All results below come from a machine-learned surrogate that estimates what the named method would give; none is a calculation or measurement. Some random noise has been added.

What does ML-predicted DFT (r2SCAN) give for the interface segregation energy (referenced to the dopant inside the semiconductor, negative if the best interface site attracts it) of substitutional Ga on the Si site in the interfacial region of Pd<sub>3</sub>P/SiGe(100) (remark: an idealized interface)? about -0.8 eV.
Applied to one Na atom in an interstitial position at the interface of SiGe(100) with an overlayer of TiN (remark: an idealized interface), ML-predicted DFT (r2SCAN) gives the segregation energy (minimum dopant energy over interface sites minus its energy within the semiconductor) as -2.32 eV.
For a system consisting of Rh<sub>2</sub>Sb on Si(100) with N on a host lattice site at the interface (remark: an idealized interface), the ML-predicted DFT (r2SCAN) segregation energy (dopant energy at the best interface site minus that inside the semiconductor) is about -2.0 eV.
As for one Sn atom in place of a host Mo atom adjacent to one F atom adsorbed on the sheet in 1L-MoS<sub>2</sub> (remark: all defects neutral), the defect-defect binding energy with ML-predicted hybrid DFT (HSE06) comes out at about 1.20 eV.
The table lists the ML-predicted hybrid DFT (HSE06) E$_{b}$ for neutral pair from neutral constituents (positive means attraction) for a $\mathrm{B_{i}}$-$\mathrm{Ca_{Ge}}$ pair in germanium as about 3.37 eV.
For the dopant segregation energy (positive if the dopant prefers the semiconductor interior to every interface site) of the F_i defect placed at the Cr-on-Si(100) interface (remark: an idealized interface), ML-predicted DFT (r2SCAN) yields -1.59 eV.
With the ML-predicted hybrid DFT (HSE06) functional, the binding energy of the complex (positive = bound) for neutral pair from neutral constituents for interstitial Nb neighboring a substitutional Ni impurity at the Si site in zinc-blende SiGe (ordered arrangement of the alloy atoms) works out to about 2.06 eV.
In the ML-predicted DFT (r2SCAN) description of the TiN(001)/Ta<sub>2</sub>C(01-12) (anti-CdI2 structure) boundary decorated with F at a dose of 1.0e15 cm^-2 (remark: not checked against measurements), the interfacial work of separation (both surfaces relaxed, impurity retained by the one that binds it more strongly) is about 0.83 J/m².
Estimated binding energy (positive if they attract) (between neutral defects) for a defect pair of interstitial nitrogen and a substitutional palladium impurity at the titanium site (N_i–Pd_Ti) in anatase (TiO2) (ML-predicted hybrid DFT (HSE06)): about 1.38 eV.
What does ML-predicted DFT (r2SCAN) give for the segregation energy (negative when the best interface site is more stable than a site inside the semiconductor) of a single Se atom replacing Si located at the Si(100)/Er<sub>5</sub>Si<sub>3</sub> boundary (remark: an idealized interface)? -2.1 eV.
For the complex binding energy (energy cost of separating the pair) for neutral defects of a pair made of nickel in an interstitial position and the oxygen self-interstitial in zircon (O4SiZr), ML-predicted hybrid DFT (HSE06) yields about 3.5 eV.
At the ML-predicted DFT (r2SCAN) level, the segregation energy (final minus initial energy as the dopant leaves the semiconductor interior for the best interface site) for substitutional S on the Ge site at the buried interface of Ru-covered Ge(100) (remark: an idealized interface) is -2.73 eV.
Entry for a single Mo interstitial sitting between the Hf<sub>5</sub>Ge<sub>3</sub> film and the Si(110) surface (remark: an idealized interface): ML-predicted DFT (r2SCAN) interface segregation energy (referenced to the dopant inside the semiconductor, negative if the best interface site attracts it) = -3.21 eV.
The predicted impurity-modified work of separation for a film of Ni(111) on KTaO<sub>3</sub>(110) (cubic perovskite structure) with an amount of Cl equivalent to 0.56 ML at the interface (remark: this method failed a lab check: a work of adhesion's change between two substrates), using ML-predicted r²SCAN+rVV10, is 0.61 J/m².
Checked the ML-predicted DFT (r2SCAN) bulk-to-interface transfer energy (dopant energy at the best interface site minus that in the semiconductor) for interstitial Ta at the Ge(100) face beneath a layer of amorphous La<sub>0.6</sub>Al<sub>0.4</sub>O<sub>1.5</sub> (remark: an idealized interface; a learned potential made the glass) and got -6.5 eV.
The value we adopt for the ML-predicted r²SCAN+rVV10 relaxed separation energy per unit area of Cu(001)/SiC(11-20) (4H structure) with an amount of C equivalent to 0.88 ML between film and substrate (remark: this method failed its lab check) is 1.1 J/m².
What does ML-predicted hybrid DFT (HSE06) give for the complex binding energy (neutral defects, isolated defects minus complex) of the Ag–Sn complex (Ag_In–Sn_In) in InGaZnO4 (P2/m, ordered alloy structure)? about 1.76 eV.
[ML-predicted hybrid DFT (HSE06)] The total neutral-cluster binding energy for the vacancy-centred SAlV cluster in elemental silicon is 4.2 eV.
